Learned estimates of DFT results for known or invented materials

When Sr₁₁Ba₉Ge₂As₁₅ (space group P1) is calculated with ML-HSE06, the predicted band-gap energy is 0.67 eV.
We ran ML-HSE06 on Zr₂NpNa₃S₆ (space group C2/m) and found that its predicted band-gap energy is 0.00 eV.
We ran ML-HSE06 on MgBi₄S₇ (space group Cm) and found that its predicted band-gap energy is 1.60 eV.
When TlAgS₂O₈ (space group C2/m) is calculated with ML-HSE06, the predicted band-gap energy is 2.43 eV.
When CuCo5Se8 (space group F-43m) is calculated with ML-HSE06, the predicted band-gap energy is 0.00 eV.
When Li₃Ge₆Br₁₀Cl₅ (space group Imm2) is calculated with ML-HSE06, the predicted band-gap energy is 2.50 eV.
When V₇Nb₇MgAsO₃₂ (space group P1) is calculated with ML-HSE06, the predicted band-gap energy is 2.05 eV.
We ran ML-HSE06 on H₂₁C₂₄S₂N₅O₆ (space group Pmn2₁) and found that its predicted band-gap energy is 2.82 eV.